Machine-learning estimates, not calculations

With ML-estimated HSE06 hybrid DFT, we obtain for the Zr-Fe pair (Zr(Hf)–Feᵢ) in m-hafnium oxide (remark: shallow levels aren't counted) a transition level above valence band (-1/-2) of 5.45 eV. With ML-estimated HSE06 hybrid DFT, we obtain for a pair made of a Bi dopant on a C site and a vanadium dopant on a Si site in 4H-silicon carbide (space group P6₃mc, no. 186) a binding energy (positive if they attract) (Bi_C(+1) + vanadium_Si(-1) → Bi_C–vanadium_Si(0)) of 1.46 eV.